formula	symmetry	theory	result
PbSn(AsS4)2	P21/c	ML-r²SCAN shifted to the HSE06 gap	ideal PCE at 0.5 μm absorber thickness (direct transitions only) 12.0 %
In$_{2}$CuRh$_{4}$Cr	#123	ML-r²SCAN	ΔE$_{f}$ with SOC -0.29 eV per atom
RhPtHo$_{2}$C$_{4}$	#164	ML-r²SCAN	Poisson ratio 0.302
H$_{10}$C$_{9}$SClO$_{3}$	#43	ML-r²SCAN+rVV10 shifted to the HSE06 gap	Abbe number V$_{d}$ 18.6